monoclinic ordered Zr₅Sb₀.₇₅P₀.₂₅ (C2/m, #12), (310) slab by ML-DFT-r2SCAN -> work function Φ 3.6 eV
Re₃Bi/a-HfO₂ by ML-DFT-r2SCAN (remark: a learned potential made the glass) -> unrelaxed W_ad 0.2 J m-2
a-B₀.₈₈Ti₀.₁₂O₁.₁₃₅N₀.₂₈₄ by ML-r2SCAN+rVV10 (remark: a learned potential made the glass) -> energy of formation from the elements -2.2 eV per atom
triclinic C₁₃H₁₄O₂S₂ (P1̄, #2) by ML-r2SCAN+rVV10 -> average electron effective mass 5 m0
hexagonal ordered ZnGa₁.₇₅Al₀.₂₅ (P6̄m2, #187), (0001) slab by ML-DFT-r2SCAN -> surface formation energy 0.5 J m-2
monolayer HfSe2 on Sc(10-10) by ML-r2SCAN+rVV10 -> work per unit area to rigidly separate the interface 2.2 J m-2
orthorhombic TiTeO₄ (Pna2₁, #33) by ML-r2SCANh (remark: without LO-TO splitting) -> highest optical phonon frequency at Γ 854 cm-1
orthorhombic Au₂HgSiTe₂Se₂ (Fmm2, #42), at T = 300 K by ML-r2SCAN+rVV10 -> monoisotopic lattice thermal conductivity 0.4 W/m·K
CaₓPb₁₋ₓTiO₃ (x = 0.5)/BaSnO₃ heterojunction, coherently strained to (001)-oriented KTaO₃ by an ML model of a dielectric-dependent hybrid + SOC (remark: this method failed a lab check) -> conduction band offset E_c(BaSnO₃) − E_c(Ca₀.₅Pb₀.₅TiO₃) -0.6 eV
monoclinic KNiGeAu₇S₇ (Pm, #6), K-site Pr (PrK), in the growth regime where the defect forms most readily by ML-r2SCAN with HSE06 band edges (remark: further charges may be stable) -> formation energy ΔE_f with the Fermi level at the center of the bandgap 1.9 eV
monoclinic Na₂ZrO₃ (C2/c, #15) by ML-DFT-HSE06 -> high-frequency dielectric constant 3.2
orthorhombic Ba₃P₂F₄ (C222, #21) by ML-r2SCAN, quasi-harmonic to first order -> mean linear thermal expansion coefficient at 300 K from r2SCAN 18 ×10⁻⁶ K⁻¹
tetragonal Ca₈Y₄Ru₁₅Pt₃ (P4/mmm, #123) by ML-DFT-r2SCAN -> estimated band gap 0.0 eV
Cd3Pd on amorphous SiO2 by ML-DFT-r2SCAN (remark: a learned potential made the glass) -> unrelaxed W_ad 0.1 J m-2
Bi in Ni at 400 K by ML-DFT-r2SCAN -> free energy change per solute atom on segregation from the bulk to grain boundaries -1.2 eV
Dy5Al3O12 (Ia-3d), (110) surface, from the bulk band edges by ML-DFT-r2SCAN (remark: 4f levels left out) -> IP 6.0 eV
monoclinic ordered K₀.₅Na₀.₅AgMo₆S₆ (Pm, #6), (111) slab by ML-RPBE -> RPBE-calculated adsorption energy E_ads for CO -0.9 eV
Ir (001)/Y₂Si₂O₇ (111) interface by ML-r2SCAN+rVV10 with HSE06 band edges -> Φ_Bn 3.0 eV
rhombohedral Sb₂Te₃ (R3̄m, #166) by ML-HSE06 with spin-orbit coupling where it matters -> average electron effective mass 0.13 m0
amorphous 52MgO–40SiO₂–8TiO₂ (mol%) by an ML model of a learned potential -> mass density (ρ) 2.8 g/cc
amorphous As41Ge21Se38 by ML-r2SCAN+rVV10 (remark: a learned potential made the glass) -> energy of formation from the elements 0.0 eV per atom
rhombohedral GeSb₂Te₄ (R3m, #160), Sb-site Pb (PbSb) by ML-r2SCAN+rVV10 with HSE06 band edges (remark: further charges may be stable) -> charge-state transition level (1-/0) referenced to the VBM 0.0 eV
film of cubic ZrO₂ (110) on rhombohedral MoS₂ (0001) by ML-r2SCAN+rVV10 with HSE06 band edges -> valence band offset E_v(ZrO₂) − E_v(MoS₂) -0.8 eV
β-Al₀.₂₅In₀.₂₅Ga₁.₅O₃/β-Al₀.₇₅In₀.₅Ga₀.₇₅O₃ heterojunction, coherently strained to (2̄01)-oriented β-Al₀.₅In₀.₅GaO₃ by an ML model of a dielectric-dependent hybrid + SOC (remark: this method failed a lab check) -> valence band offset E_v(β-Al₀.₂₅In₀.₂₅Ga₁.₅O₃) − E_v(β-Al₀.₇₅In₀.₅Ga₀.₇₅O₃) -0.1 eV
amorphous Hf35Al26Ti21La18 oxide by ML-r2SCAN with HSE06's shift (remark: a learned potential made the glass; this method failed a lab check) -> estimated optical band gap E_g from the Tauc plot 4.5 eV
InGaP2 (I-42d), P on In's site by ML-DD-RSH-CAM (remark: further charges may be stable) -> charge-state transition level (1-/0) referenced to the VBM 1.8 eV
ZnO (0001̄)/PdCu₃ interface by ML-DFT-r2SCAN -> γ_int 1.4 J m-2
amorphous 57.1SiO₂–24.3Na₂O–14.3P₂O₅–4.3Al₂O₃ (mol%) by ML-r2SCAN+rVV10 (remark: a learned potential made the glass) -> Young modulus 47 GPa
ZnS (001)/Ni₂B interface by ML-r2SCAN with HSE06 band edges (remark: this method failed a lab check) -> Φ_Bn 1.4 eV
GaAs₁₋ₓSbₓ (x = 0.4375)/GaAs heterojunction, coherently strained to (001)-oriented InP by ML-HSE06 + SOC (remark: this method failed a lab check) -> conduction band offset E_c(GaAs) − E_c(GaAs₀.₅₆₂₅Sb₀.₄₃₇₅) -0.2 eV
orthorhombic Si₂MoRu₃ (Cmmm, #65), (010) slab by ML-RPBE -> RPBE-calculated adsorption energy E_ads for CO -1.4 eV
Ta(110) on Si2N2O(110) (sinoite structure) by ML-r2SCAN+rVV10 (remark: this method failed a lab check) -> interface separation energy 2.7 J m-2